# Properties predicted by machine learning for known or invented materials (not simulated directly)

[ML-r2SCAN] RuV2IrGa4 in P-4m2: lowest bare plasma energy over all polarisations = 2.30 eV
[ML-r2SCAN] Pt14Te25 in Fmmm: lowest bare plasma energy over all polarisations = 2.03 eV
[ML-r2SCAN] MgIn3Rh in I4/m, tetragonal: lowest bare plasma energy over all polarisations = 4.21 eV
[ML-r2SCAN] SrCa2LaPt in P4/mmm, tetragonal: lowest bare plasma energy over all polarisations = 2.45 eV
[ML-r2SCAN] La4Mg7In7PdPt in P4mm, tetragonal: lowest bare plasma energy over all polarisations = 2.39 eV
[ML-r2SCAN] Sc3Fe7Ga2 in R-3m: lowest bare plasma energy over all polarisations = 2.84 eV
[ML-r2SCAN] Ba2Sr6InHg3Pd4 in P-3m1: lowest bare plasma energy over all polarisations = 1.91 eV
[ML-r2SCAN] La2IrPt3Sn4 in P-4m2, tetragonal: lowest bare plasma energy over all polarisations = 2.54 eV